Surrogate-model predictions

ML-estimated r2SCAN+rVV10 gives Fd-3m LuRh2(110) on I4/mmm Pt2Si(101) an interface separation energy of 3.73 J m-2. ML-estimated r2SCAN+rVV10 predicts that WC (101̄0) covered by NbO (100) has an interface separation energy of 6.51 J m-2.